{"compound": "amorphous Si0.55Mg0.3Al0.08La0.07O1.625", "method": "ML-DFT (r2SCAN)", "remark": "a learned potential made the glass", "formation energy [eV per atom]": -3.00}
{"compound": "amorphous Sc58Sb36Ta6 oxynitride with 11% N", "method": "ML-DFT (r2SCAN)", "remark": "a learned potential made the glass", "formation energy [eV per atom]": -2.58}
{"compound": "amorphous Si0.72Sc0.22Ti0.06O1.89", "method": "ML-DFT (r2SCAN)", "remark": "a learned potential made the glass", "formation energy [eV per atom]": -3.07}
{"compound": "amorphous Ti43Si38Y19 oxynitride with 5% N", "method": "ML-DFT (r2SCAN)", "remark": "a learned potential made the glass", "formation energy [eV per atom]": -3.03}
{"compound": "amorphous Al0.53Si0.25Ta0.22O1.845", "method": "ML-DFT (r2SCAN)", "remark": "a learned potential made the glass", "formation energy [eV per atom]": -3.02}
{"compound": "amorphous Ga41Se10Si5Te44", "method": "ML-r²SCAN+D3", "remark": "a learned potential made the glass", "formation energy [eV per atom]": -0.33}
{"compound": "amorphous Si71Y29 oxynitride with 40% N", "method": "ML-DFT (r2SCAN)", "remark": "a learned potential made the glass", "formation energy [eV per atom]": -2.37}
{"compound": "amorphous As12Ge8S80", "method": "ML-r²SCAN+D3", "remark": "a learned potential made the glass", "formation energy [eV per atom]": -0.05}
{"compound": "amorphous As6Ge29Se26Te39", "method": "ML-r²SCAN+D3", "remark": "a learned potential made the glass", "formation energy [eV per atom]": -0.02}
{"compound": "amorphous Si0.65Ti0.35OxNy (N/(N+O) = 0.33)", "method": "ML-DFT (r2SCAN)", "remark": "a learned potential made the glass", "formation energy [eV per atom]": -2.25}
{"compound": "amorphous S82Sc18 oxide", "method": "ML-DFT (r2SCAN)", "remark": "a learned potential made the glass", "formation energy [eV per atom]": -2.32}
{"compound": "amorphous Si84Ti9Sc7 oxide", "method": "ML-DFT (r2SCAN)", "remark": "a learned potential made the glass", "formation energy [eV per atom]": -2.98}
{"compound": "amorphous Al0.73Ta0.21Ti0.06O1.74", "method": "ML-DFT (r2SCAN)", "remark": "a learned potential made the glass", "formation energy [eV per atom]": -3.08}
{"compound": "amorphous Ge10Sb6Se35Te49", "method": "ML-r²SCAN+D3", "remark": "a learned potential made the glass", "formation energy [eV per atom]": 0.00}
{"compound": "amorphous Si0.67Y0.33OxNy (N/(N+O) = 0.27)", "method": "ML-DFT (r2SCAN)", "remark": "a learned potential made the glass", "formation energy [eV per atom]": -2.65}
{"compound": "amorphous Si0.56Y0.25La0.19OxNy (N/(N+O) = 0.15)", "method": "ML-DFT (r2SCAN)", "remark": "a learned potential made the glass", "formation energy [eV per atom]": -3.02}
{"compound": "amorphous Ga0.6Ta0.24Mg0.16O1.66", "method": "ML-DFT (r2SCAN)", "remark": "a learned potential made the glass", "formation energy [eV per atom]": -2.56}
{"compound": "amorphous Ge19Si23Te58", "method": "ML-r²SCAN+D3", "remark": "a learned potential made the glass", "formation energy [eV per atom]": 0.04}
{"compound": "amorphous Si0.64Ta0.19Y0.17OxNy (N/(N+O) = 0.29)", "method": "ML-DFT (r2SCAN)", "remark": "a learned potential made the glass", "formation energy [eV per atom]": -2.45}
{"compound": "amorphous Si70Al21Sr9 oxide", "method": "ML-DFT (r2SCAN)", "remark": "a learned potential made the glass", "formation energy [eV per atom]": -3.01}
{"compound": "amorphous Te0.2Se0.8", "method": "ML-r²SCAN+D3", "remark": "a learned potential made the glass", "formation energy [eV per atom]": 0.09}
{"compound": "amorphous Ga10Ge11Se63Si16", "method": "ML-r²SCAN+D3", "remark": "a learned potential made the glass", "formation energy [eV per atom]": -0.37}
{"compound": "amorphous As54Mg38Al8 oxynitride with 21% N", "method": "ML-DFT (r2SCAN)", "remark": "a learned potential made the glass", "formation energy [eV per atom]": -2.03}
{"compound": "amorphous As74Ge26", "method": "ML-r²SCAN+D3", "remark": "a learned potential made the glass", "formation energy [eV per atom]": -0.03}